Machine-learning estimates, not calculations

We ran estimated HSE06 on a Ca atom occupying a Ge site next to Y replacing a Ge atom in rutile GeO2 (P42/mnm) (remark: shallow levels aren't counted) and found that its thermodynamic +1/0 level above the valence band is 0.4 eV. When Si in interstitial configuration, q = 0 in rhombohedral YOF is calculated with ML-r2SCAN, the migration barrier is 1.46 eV. When the complex formed by vanadium at the C position and B at the Si position in β-SiC is calculated with ML-predicted HSE (remark: shallow levels aren't counted), the transition level ε(1+/0) measured down from the CBM is 1.41 eV. We ran ML-HSE06 on Si replacing a W atom beside F at a S site in bulk 2H-WS2 (remark: shallow levels aren't counted) and found that its charge transition level (0/-1) below the conduction band minimum is 1.21 eV. When tellurium migration by the interstitial mechanism in La2O3 (P-3m1) (hexagonal, charge +2) is calculated with ML-r2SCAN, the migration barrier is 1.12 eV. We ran ML-HSE06 on the nearest-neighbour pair of one As atom in place of a host Si atom and the Cu_i defect in α-quartz SiO2 (remark: shallow levels aren't counted) and found that its +1/0 thermodynamic level (from VBM) is 3.1 eV. When Cl on the N sublattice and Cd substituting for B on neighbouring sites in h-BN (P63/mmc) is calculated with ML-predicted HSE06 (remark: shallow levels aren't counted), the ε(+1/0) − E_V is 4.6 eV. When the nearest-neighbour configuration of a single S atom replacing N and the Br_N substitutional defect in wurtzite AlN (P63mc) is calculated with ML-predicted HSE06 (remark: shallow levels aren't counted), the depth of the +1/0 level below the CBM is 0.42 eV. We ran ML-predicted r2SCAN on F-site N with an adjacent F vacancy in charge state +1 in YF3 (orthorhombic) and found that its migration barrier is 0.8 eV. When the Mo-on-In substitution immediately neighbouring an interstitial Fe atom in bixbyite In2O3 is calculated with ML-predicted HSE06 (remark: shallow levels aren't counted), the ε(+5/+4) − E_V is 1.01 eV. When the Re interstitial with charge +1 in monoclinic HfO2 is calculated with ML-r2SCAN, the migration barrier is 3.24 eV. We ran ML-estimated HSE06 on mobile interstitial Ta in the +2 charge state in Ga2O3 (β-phase) and found that its migration energy is 1.43 eV. We ran ML-estimated HSE06 on substitutional As on the O site immediately neighbouring the La_Ti substitutional defect in rutile TiO2 and found that its equilibrium binding energy at mid-gap is 0.64 eV. When a nearest-neighbor pair of Se substituting for O and a Mn atom occupying a Hf site in HfZrO4 (Pc) (an ordered alloy) is calculated with ML-estimated HSE06, the fixed-charge binding energy (q = +7) is 1.14 eV. When the first-neighbour pair formed by interstitial Be and an empty S lattice site in bulk 2H-MoS2 is calculated with ML-HSE06, the binding energy evaluated at mid-gap is 2.24 eV. We ran ML-predicted HSE06 on K occupying one In site next to Ba on the In sublattice in InGaZnO4 (P2/m) (an ordered alloy) and found that its binding energy for E_F pinned at the conduction band's bottom is -0.47 eV.